Machine-learning estimates, not calculations

According to ML-r2SCAN+rVV10, VRh₃(111) [Pm-3m]/nickel(100) [Fm-3m] has an interface separation energy of 4.6 J/m2.

At the ML-r2SCAN+rVV10 level, Nb₅Ge₃(211) [I4/mcm]/Hf₂N₂S(01-11) [P-3m1] (remark: this method failed a lab check: work of separation) shows an interface separation energy of 1.9 J/m2.

According to ML-r2SCAN+rVV10, ditellurium pentoxide (001) [P2₁]/barium metasilicate (001) [P2₁2₁2₁] has an interface separation energy of 0.92 J/m2.

According to ML-r2SCAN+rVV10, rhodium silicide (110) [P2₁3]/La₂TiO₅(100) [Pnma] (remark: this method failed a lab check: work of separation) has an interface separation energy of 1.61 J/m2.

According to ML-r2SCAN+rVV10, TiRu(110) [Pm-3m]/LaPt₂(110) [Fd-3m] has an interface separation energy of 3.81 J/m2.

According to ML-r2SCAN+rVV10, copper(111) [Fm-3m]/indium antimonide (100) [F-43m] (remark: this method failed a lab check: work of separation) has an interface separation energy of 1.57 J/m2.

At the ML-r2SCAN+rVV10 level, V₃B₄(001) [Immm]/vanadium(111) [Im-3m] shows an interface separation energy of 5.89 J/m2.

At the ML-r2SCAN+rVV10 level, I4/m Ti5Te4(110) on Fm-3m TiC(100) shows an interface separation energy of 0.88 J/m2.

According to ML-r2SCAN+rVV10, niobium-germanium(100) [Pm-3n]/hafnium oxide (100) [P4₂/nmc] (remark: this method failed a lab check: work of separation) has an interface separation energy of 2.61 J/m2.

At the ML-r2SCAN+rVV10 level, Fm-3m PaAs(100) on P-43m Cu3TaTe4(100) (remark: this method failed a lab check: work of separation) shows an interface separation energy of 1.26 J/m2.

At the ML-r2SCAN+rVV10 level, nickel ditelluride (0001) [P-3m1]/scandium vanadate (101) [I4₁/amd] (remark: this method failed a lab check: work of separation) shows an interface separation energy of 0.42 J/m2.

At the ML-r2SCAN+rVV10 level, a platinum(111) coating on N-ended δ-MoN-type molybdenum mononitride (11−20) (remark: this method has passed no lab check, and failed one on pairs that react) shows a work of interfacial separation per unit area of 1.94 J/m2.

According to ML-r2SCAN+rVV10, RbSmO₂(0001) [R-3m]/CsCuO(010) [Cmcm] has an interface separation energy of 0.47 J/m2.

According to ML-r2SCAN+rVV10, P-6m2 WC(10-10) on Fm-3m Au(111) has an interface separation energy of 2.35 J/m2.

At the ML-r2SCAN+rVV10 level, vanadium(110) [Im-3m]/gold(100) [Fm-3m] shows an interface separation energy of 4.04 J/m2.

According to ML-r2SCAN+rVV10, zirconium dichloride (0001) [R3m]/Ba₂ZrO₄(001) [I4/mmm] has an interface separation energy of 0.2 J/m2.

At the ML-r2SCAN+rVV10 level, SrZnF₄(001) [I4₁/a]/calcium stannate (100) [Pnma] shows an interface separation energy of 1.44 J/m2.

At the ML-r2SCAN+rVV10 level, magnesium ditelluride (100) [Pa-3]/RuIn₃(001) [P4₂/mnm] shows an interface separation energy of 1.6 J/m2.

According to ML-r2SCAN+rVV10, W(110) on MoN(10−10) (δ-MoN structure) (remark: this method has passed no lab check, and failed one on pairs that react) has a work of interfacial separation per unit area of 4.11 J/m2.

At the ML-r2SCAN+rVV10 level, P4/mmm MnIr(110) on C2/m ZnV2O6(001) (remark: this method failed a lab check: work of separation) shows an interface separation energy of 1.73 J/m2.

At the ML-r2SCAN+rVV10 level, Pt₂B(0001) [P6₃/mmc]/Ni₃Sn₄(100) [C2/m] shows an interface separation energy of 3.37 J/m2.

According to ML-r2SCAN+rVV10, silver(100) [Fm-3m]/ruthenium dioxide (101) [P4₂/mnm] has an interface separation energy of 1.27 J/m2.

According to ML-r2SCAN+rVV10, chromium tetraboride (101) [Pnnm]/tin dioxide (100) [P4₂/mnm] (remark: this method failed a lab check: work of separation) has an interface separation energy of 2.14 J/m2.

According to ML-r2SCAN+rVV10, palladium silicide (10-10) [P-62m]/scandium diboride (0001) [P6/mmm] has an interface separation energy of 3.8 J/m2.

According to ML-r2SCAN+rVV10, an osmium(0001) coating on valentinite-type antimony trioxide (100) (remark: this method failed a lab check: a work of adhesion's change between two substrates) has a work of interfacial separation per unit area of 0.77 J/m2.

According to ML-r2SCAN+rVV10, LiZn(100) [Fd-3m]/Ti₅Si₄(001) [P4₁2₁2] has an interface separation energy of 2.39 J/m2.

At the ML-r2SCAN+rVV10 level, indium(001) [I4/mmm]/silicon ditelluride (0001) [P-3m1] shows an interface separation energy of 0.69 J/m2.

According to ML-r2SCAN+rVV10, Cu₃Al(021) [Pmmn]/neodymium phosphate (010) [P2₁/c] (remark: this method failed a lab check: work of separation) has an interface separation energy of 0.74 J/m2.

According to ML-r2SCAN+rVV10, R-3 La4Ti3O12(10-14) on P4/nmm CaHCl(001) has an interface separation energy of 0.39 J/m2.

At the ML-r2SCAN+rVV10 level, ThIr₅(0001) [P6/mmm]/molybdenum disulfide (0001) [P6₃/mmc] (remark: this method failed a lab check: work of separation) shows an interface separation energy of 2.21 J/m2.

According to ML-r2SCAN+rVV10, barium stannate (100) [Pm-3m]/bismuth oxyiodide (001) [P4/nmm] has an interface separation energy of 0.38 J/m2.

At the ML-r2SCAN+rVV10 level, Fm-3m Cu(100) on I4/mmm K2MgH4(001) (remark: this method failed a lab check: work of separation) shows an interface separation energy of 0.67 J/m2.